A fitted model's guesses for known or invented materials (not simulated directly).

When amorphous Al53Y27Sc11Si9 oxide is calculated with ML-r²SCAN (remark: a learned potential made the glass), the formation energy is -3.36 eV/atom.
We ran ML-r²SCAN+rVV10 with HSE06 band edges on an Au(001) coating on wurtzite-structured AlN(11−20) and found that its electron barrier is 3.32 eV.
We ran ML-r²SCAN+rVV10 on Ta$_2$GaC(0001)/Bi$_2$Te$_2$Se(0001) (remark: this method failed a lab check) and found that its work of separation is 2.06 J/m².
When a neutral missing oxygen atom in LaVO$_4$ (lanthanum vanadate) in P-1 (μ_O at the O-rich limit) is calculated with ML-r²SCAN+U, the formation energy is 4.74 eV.